Within ML-r2SCAN meta-GGA, Th2MnIr2 (Immm) is found to have a plasma frequency of 3.07 eV.
Within ML-r2SCAN meta-GGA, GaMgPd₆Sb (P6₃mc, No. 186) is found to have a plasma frequency of 4.09 eV.
Within ML-r2SCAN meta-GGA, Au₈Hf₂Ni (C2/m, No. 12) is found to have a plasma frequency of 3.60 eV.
Rh7Si3 (C2/m) was studied in ML-r2SCAN meta-GGA, where its plasma frequency equals 3.02 eV.
AuMg₃Pt (Pm3̄m, No. 221) was studied in ML-r2SCAN meta-GGA, where its plasma frequency equals 6.78 eV.
Within ML-r2SCAN meta-GGA, Pd2SbTe3 (P-3m1) is found to have a plasma frequency of 4.68 eV.
AuIr₂La₄ (R3̄m, No. 166) was studied in ML-r2SCAN+rVV10, where its plasma frequency equals 3.51 eV.
Within ML-r2SCAN meta-GGA, LuTa2Ti6Fe3Rh12 (I-42m) is found to have a plasma frequency of 3.10 eV.
Within ML-r2SCAN meta-GGA, Fe₂MnV₃ (P4/mmm, No. 123) is found to have a plasma frequency of 4.44 eV.
Nb3C3Sb (Pmmn) was studied in ML-r2SCAN meta-GGA, where its plasma frequency equals 3.85 eV.
La2Au4NiSn3 (P-4m2) was studied in ML-r2SCAN meta-GGA, where its plasma frequency equals 3.94 eV.
Within ML-r2SCAN+rVV10, AsBa₄SnTe₂ (P2/m, No. 10) is found to have a plasma frequency of 1.55 eV.